Calculated results with some random noise added

silicon, complex of indium in place of one silicon atom and an antimony atom occupying a silicon site
functional: approximate HSE06
binding energy (positive if they attract) (between neutral defects): 1.62 eV

Hf0.5Zr0.5O2 in hafnia's polar orthorhombic form, with Hf and Zr in alternate (001) planes, F_O-H_i pair
functional: approximate HSE06
binding energy of the complex formed via F_O(+1) + H_i(+1) → F_O–H_i(+2): 0.21 eV

4H-SiC, H_i defect adjacent to Ge at a site normally held by Si
functional: approximate HSE06
fixed-charge binding energy (q = -1): 0.36 eV

cubic diamond (C), Sn on the C sublattice with the O_C substitutional defect as its nearest neighbour
functional: approximate HSE06
pair binding energy for a Fermi level at the conduction band's bottom: 5.15 eV

hafnon, HfSiO4, vacancy of O next to a vacancy of Si
functional: approximate HSE06
remark: v_O–v_Si can rearrange into a lower defect; v_Si(-4) may not be converged; v_Si can rearrange into a lower defect
binding energy (attraction positive) for v_O(+1) + v_Si(-4) → v_O–v_Si(-3): 2.95 eV

wurtzite AlN (P63mc), Ge at an Al site beside Ge substituting for Al
functional: approximate HSE06
binding energy for all-neutral constituents: 1.35 eV

bulk 2H-WS2, nearest-neighbor pair of interstitial hydrogen and a Ta_W substitution
functional: approximate HSE06
binding energy (positive if they attract) (Fermi level at the conduction band's bottom): 0 eV

zinc-blende GaAs, C on As's site next to a vacancy of As
functional: approximate HSE06
remark: v_As can rearrange into a lower defect
binding energy (positive if they attract) (between neutral defects): 1.58 eV

wurtzite ZnO, nearest-neighbour configuration of N on the O sublattice and S on the O sublattice
functional: approximate HSE06
remark: N_O–S_O can rearrange into a lower defect
defect-pair binding energy for N_O(-1) + S_O(0) → N_O–S_O(-1): 0.02 eV

wurtzite GaN, substitutional F on the N sublattice next to a Ge atom occupying a Ga site
functional: approximate HSE06
binding energy of the complex formed via F_N(+2) + Ge_Ga(+1) → F_N–Ge_Ga(+3): -1.58 eV

monoclinic HfO2, complex of fluorine replacing an oxygen atom and a hydrogen interstitial
functional: approximate HSE06
energy released by the reaction F_O(+1) + H_i(-1) → F_O–H_i(0): 0.56 eV